1. P6322 Ni3N(0001) on Pnma SrHfO3(010): ML-r2SCAN+rVV10 with HSE06 band edges (remark: this method failed a lab check) electron injection barrier 2.60 eV